1. AsRh2SiZr [I4/mmm]: ML-r2SCAN interband ε_2 at 0.5 eV 43
2. InIr2Mo [P4/mmm]: ML-r2SCAN interband ε_2 at 0.5 eV 31
3. In15La5Te4 [C2/m]: ML-r2SCAN interband ε_2 at 0.5 eV 70
4. Ag6AuNi5 [Cmmm]: ML-r2SCAN interband ε_2 at 0.5 eV 67